| Crystal | Space group | System | Theory | Remark | Result |
|---|---|---|---|---|---|
| Ge0.40625Si0.59375/InP0.75As0.25 heterojunction, coherently strained to (001)-oriented Si0.40625Ge0.59375 | - | - | ML-HSE06+SOC | this method failed a lab check | valence band offset E_v(first layer) − E_v(second layer) 0.08 eV |
| Mg2Rb2Si2O7 | C2/m, no. 12 | - | ML-DFT (r2SCAN) | without LO-TO splitting | highest optical phonon frequency at Γ 1034 cm⁻¹ |
| ZnO(11-20) [P63mc] on Ge(100) [Fd-3m] | - | - | ML-r²SCAN+rVV10 with HSE06 band edges | - | valence band offset E_v(film) − E_v(substrate) -2.51 eV |
| Ti3Al(10-10) [P63/mmc] on top of Gd3NbO7(010) [Cmcm] | - | - | ML-r²SCAN+rVV10 | this method failed a lab check | work of separation (WoS) 1.91 J/m² |
| Sr19O18(O2) | P4/nnc | - | ML-DFT (r2SCAN) | - | K_0 86 GPa |
| Ga5As3Se3 | Ibam, no. 72 | (120) face | ML-DFT (r2SCAN) | - | IP 5.65 eV |
| magnesium hexafluorotitanate | R-3, no. 148 | (01-12) face | ML-r²SCAN+rVV10 | - | IP 10.27 eV |
| amorphous aluminum tellurium oxide (Te/(Al+Te) = 0.29) | - | - | ML-r²SCAN+rVV10 | a learned potential made the glass | energy of formation ΔE_f -2.52 eV/atom |